Approximate values: calculated results with some random noise added.

For a-Y2O3/monolayer MoS2 (remark: a learned potential made the glass; this method failed its lab check), approximate r²SCAN with hybrid band edges gives the valence band discontinuity (barrier for holes from MoS2 into Y2O3) as about 0.00 eV.
The interfacial work of separation for orthorhombic NiGe(101) on a hexagonal Pt2Si3(0001) substrate, according to approximate r²SCAN+rVV10, is 3.1 J/m2.
Within the approximate DFT (r2SCAN) approximation, the ΔE_seg (Si0.5Ge0.5 bulk → interface) for interstitial F at the Si0.5Ge0.5/Ge(001) interface (2D concentration of 1.55×10¹⁴ atoms per cm²) (remark: the alloy is an ordered stand-in) takes the value about -0.12 eV.
The table lists the approximate r²SCAN+rVV10 interfacial work of separation for cubic TaIr3(100) on a tetragonal Mo3B2(100) substrate as about 5.47 J/m2.
Entry for Mn incorporated on Al or In sites at the In0.5Al0.5As/InP(001) heterojunction interface (2D concentration of 1.43×10¹⁴ atoms per cm²): approximate DFT (r2SCAN) site energy when replacing aluminum in the interior of In0.5Al0.5As, with the main interface site taken as zero = 0.00 eV.
Applied to a complex of Al at a substitutional site and Te at a substitutional site (AlSi–TeSi) in diamond cubic silicon, approximate DFT (r2SCAN) gives the (+1/0) level relative to the valence band maximum as about 0.59 eV.
For the Nb3Ta/a-Al2O3 interface (remark: a learned potential made the glass), the approximate DFT (r2SCAN) ideal work of separation with unrelaxed surfaces is about 2.5 J/m2.
For the Ev(WS2) - Ev(Mo0.75W0.25Te2) for a MoxW1−xTe2 (x = 0.75)/WS2 heterobilayer (remark: this method failed a lab check: barrier for holes), the approximate r²SCAN+rVV10 with HSE06 band edges value is -1.16 eV.
The approximate r²SCAN+rVV10 with HSE06 band edges data give the Ev(SrWO4) - Ev(AlP) for cubic AlP(100) covered by tetragonal SrWO4(001) as -3.31 eV.
The short answer is that the approximate hybrid DFT (HSE06) donor ionization energy (+1/0) for a complex of an Al-on-Hf substitution and an O-site vacancy (AlHf–VO) in monoclinic hafnium oxide (No. 14) is 1.18 eV.
Estimated segregation energy with respect to a bulk site for Sb substituting for Si in plane 3 (site 1, 4 Si neighbors) at the a-Ni0.50Si0.50/Si interface, sample 3 (approximate r²SCAN (VASP, unrelaxed, k points: 8, spin orbit: False)): about -0.4 eV.
With the approximate r²SCAN+rVV10 with HSE06 band edges functional, the Ev(SiH) - Ev(In2Se3-tet) for an In2Se3-tet/SiH heterobilayer (remark: this method failed a lab check: barrier for holes) works out to 0.18 eV.
